Predictions of a model fitted to DFT (not simulated directly)

[ML-r2SCAN+rVV10] calcium zirconate (010)/zinc selenide (110) junction (remark: this method failed a lab check): work per unit area to separate the interface into two free surfaces = 0.8 J/m2
[ML-DFT-r2SCAN] B2F10HPr [P21/m, No. 11] (remark: without LO-TO splitting): highest optical phonon frequency at Γ = 3324 cm⁻¹
[ML-HSEsol] O10Sn3Ti2 [Pmn21, No. 31] (remark: without LO-TO splitting): highest optical phonon frequency at Γ = 826 cm⁻¹
[ML-r2SCAN+rVV10] 1T-TaSe2/1L platinum diselenide: ideal work of separation (unrelaxed) = 0.3 J/m2
[ML-DFT-r2SCAN] Ca2In2NSr2 [I41/amd, No. 141], (1 0 0)-oriented surface: work function φ = 2.8 eV
[ML-RPBE] AgSc4Zr [P4/mmm, No. 123], (1 1 3)-oriented surface: Ead of H using RPBE = -1.0 eV
[ML-DFT-r2SCAN] BiFeMg2O6 [R3, No. 146], (11-23)-oriented surface: VBM depth below vacuum = 5.8 eV
[ML-DFT-r2SCAN] 4H-SiC(000-1)/trimolybdenum phosphide interface: interface energy per unit area = 1.9 J/m2